1. Ti5ZnBi3 in #193: ML-r2SCAN bulk modulus 106 GPa